{"compound": "SrCoC", "space_group": "P4/nmm, #129", "method": "ML-PBEsol", "room-temperature resistivity [μΩ-cm]": 16.5}
{"compound": "FeRh(100) on a BiCuS2(001) substrate", "method": "ML-r2SCAN+rVV10", "remark": "this method failed a lab check", "ideal work of separation (W_sep) [J/m^2]": 2.26}